Estimates from a network trained on simulations for real and hypothetical materials (not first-principles results)

CaAlO(BO3) [Ccc2, #37], Li dopant on a Ca site (LiCa), in the growth that favours it most | ML-r2SCAN with HSE06 band edges (remark: further charges may be stable) | formation energy with Fermi level in mid gap: 1.2 eV